At the ML-HSE06 hybrid DFT level, Ca5IrP4 [I4/mmm] shows an estimated energy gap of 0.00 eV. At the ML-HSE06 hybrid DFT level, Sn4Ni4Ca3 [Pmmn, #59] shows an estimated energy gap of 0.00 eV. According to ML-HSE06+D3, Pr5C2Cl9 [P-1, #2] (remark: 4f levels left out) has an estimated energy gap of 2.48 eV. According to ML-HSE06 hybrid DFT, VAgS2 [P63/mmc, #194] has an estimated energy gap of 0.81 eV. According to ML-HSE06 hybrid DFT, Gd6BaGeTe9Se2 [P21/c, #14] has an estimated energy gap of 1.59 eV. According to ML-HSE06 hybrid DFT, Na9Li2TlSiF16 [P-1] has an estimated energy gap of 6.16 eV. According to ML-DD-r2SCANH with spin-orbit coupling, UMgAgS4 [Imma, #74] has an estimated energy gap of 1.95 eV. According to ML-HSE06 hybrid DFT, Tc2W2O13 [C2, #5] has an estimated energy gap of 3.57 eV. At the ML-HSE06 hybrid DFT level, MgGe3N4 [P212121, #19] shows an estimated energy gap of 3.26 eV. At the ML-HSE06+D3 level, C20H18O2I4 [P-1] shows an estimated energy gap of 2.93 eV. According to ML-HSEsol, Bi8GeF6 [P1, #1] has an estimated energy gap of 0.73 eV. At the ML-HSE06 hybrid DFT level, CuV4MgYO14 [F222, #22] shows an estimated energy gap of 2.29 eV. At the ML-HSE06 hybrid DFT level, SrB4N5H [P4/m] shows an estimated energy gap of 4.21 eV. According to ML-HSE06+D3, SnBaSi2O6 [Cmcm, #63] has an estimated energy gap of 4.65 eV. At the ML-HSE06 hybrid DFT level, NpSr2NaO6 [C2/m, #12] shows an estimated energy gap of 3.09 eV. At the ML-HSE06 hybrid DFT level, Ca2BiF [P4/nmm] shows an estimated energy gap of 1.28 eV. According to ML-G0W0 with spin-orbit coupling, Mn4O7S [P21/c, #14] has an estimated energy gap of 3.82 eV. According to ML-HSE06 hybrid DFT, Ge5C2N4 [P63cm] has an estimated energy gap of 3.15 eV. According to ML-HSE06 hybrid DFT, Ba2Nb5V3O12 [I-4m2] has an estimated energy gap of 0.07 eV. According to ML-HSE06 hybrid DFT, Rh4Ti3As4 [Pm, #6] has an estimated energy gap of 0.00 eV. According to ML-HSE06 hybrid DFT, Lu2BaSe4 [Pmm2, #25] has an estimated energy gap of 2.02 eV. According to ML-HSE06 hybrid DFT, FeNi4V2 [Cmmm] has an estimated energy gap of 0.00 eV. According to ML-GW (G₀W₀@r2SCAN), H18C11Cl2O8 [Cc] has an estimated energy gap of 6.96 eV. According to ML-HSE06 hybrid DFT, Sc3Hf4Y2RbO16 [P21, #4] has an estimated energy gap of 6.06 eV.